About these data: all values are estimated by a machine-learned model of the named method and are neither calculated nor measured. Some random noise has been added.

Checked the ML-estimated HSE06 cumulative binding energy for the GaP3V complex in diamond cubic silicon (remark: all defects neutral) and got 6.46 eV.
For a pair made of substitutional ruthenium and the zinc interstitial (Ru_{Ge}–Zn_{i}) in Ge, ML-estimated HSE06 gives the pairing energy (neutral pair from neutral constituents, > 0 is attractive) as about 1.9 eV.
The ML-estimated HSE06 data give the binding energy (positive if they attract) (between neutral defects) for S on Ge's site next to interstitial Ag in diamond-cubic Ge (Fd-3m) as about 0.9 eV.
For the complex formed when an extra tungsten atom between lattice sites joins a vacant site bordered by one Al in substitutional positions in diamond-cubic germanium (remark: all defects neutral), ML-estimated HSE06 gives the interstitial-to-cluster binding energy as 2.7 eV.
Question: For a cluster of three N and one Sb substituted next to a vacancy in diamond cubic silicon, what is the total complex binding energy (summed formation energies of the neutral constituents minus that of the neutral cluster) in ML-estimated HSE06? Answer: 9.1 eV.
Note on fluorine at an interstitial site attached to a complex of one vacancy and three Al on adjoining lattice sites in Ge: neutral-interstitial binding energy with ML-estimated HSE06 is 3.6 eV.
The ML-estimated HSE06 result for the binding energy of the complex for neutral defects (positive = bound) of In on Si's site next to Zr on Ge's site in zinc-blende SiGe (F-43m, an ordered alloy) is 0.1 eV.
The sequential binding energy (energy with which the preformed neutral cluster holds one further neutral interstitial) obtained with ML-estimated HSE06 for an extra lithium atom between lattice sites added to a complex of one vacancy and four P on adjoining lattice sites in Si is 2.4 eV.
For a complex of one vacancy and three S on adjoining lattice sites in diamond-cubic germanium after capturing an interstitial zirconium atom, we find the ML-estimated HSE06 attachment energy (one extra neutral interstitial joining a neutral cluster, positive if bound) to be about 2.80 eV.
Going by ML-estimated HSE06, the binding energy (positive if they attract) (between neutral defects) for a pair made of a B substitutional on Ge and a Ca substitutional on Ge in zinc-blende Si₀.₅Ge₀.₅ (chemically ordered alloy) should be 0.45 eV.
